LiZnVO4 (lithium zinc vanadate) (No. 95), (110) facet, from the bulk band edges by ML-DFT-r2SCAN => ionization potential (IP) 7.07 eV
ZrPt3/Ge(001) by ML-r2SCAN with HSE06 band edges (remark: this method failed a lab check) => electron barrier height 0.56 eV
Lu2O7Pt4 (No. 4) by ML-DFT-r2SCAN => ΔE_f -1.80 eV atom⁻¹
Ge–Te–Se glass (23 at.% Ge, 71 at.% Te and 6 at.% Se) by ML-r2SCAN+D3 (remark: a learned potential made the glass) => energy of formation 0.06 eV atom⁻¹
interface of β-Ga1.75Al0.25O3 with β-Al1.25In0.25Ga0.5O3, strained to β-Al2O3 (001) by an ML model of a dielectric-dependent hybrid+SOC (remark: this method failed a lab check) => VBM of β-Al0.25Ga1.75O3 relative to β-Al1.25In0.25Ga0.5O3 0.16 eV
interface of In0.25Al0.3125Ga0.4375N with AlN, strained to GaN (0001) by ML-HSE06+SOC (remark: this method failed a lab check) => CBM of AlN relative to In0.25Al0.3125Ga0.4375N 1.65 eV
AsSbZr (No. 129), (001) facet by ML-r2SCAN+rVV10 => work function 5.09 eV
Al2Cl8Ra (No. 8) by ML-r2SCAN+rVV10 => electron effective mass 0.46 m₀
Cu2O4W (No. 14), at T = 300 K by ML-DFT-r2SCAN => phonon thermal conductivity of the isotopically pure crystal 1.32 W/mK
Sr2Tm13 (No. 12) by ML-r2SCAN+rVV10, quasi-harmonic to first order => r²SCAN orientation-averaged coefficient of linear thermal expansion at 300 K 10.2 ppm/K
ScSn2 (Fddd), (010) surface by ML-DFT-r2SCAN => work function 4.02 eV
Br6CaIn2Sn (No. 146) by ML-r2SCAN+rVV10 => electron effective mass 1.04 m₀